Surrogate-model predictions

* HfO2 [Pca21], Hf on O's site next to a vacancy of Hf: surrogate HSE06 binding energy of the complex ((Hf$_\text{O}$-V$_\text{Hf}$)$^{4-}$ from Hf$_\text{O}^{0}$ + V$_\text{Hf}^{4-}$, positive = bound) 2 eV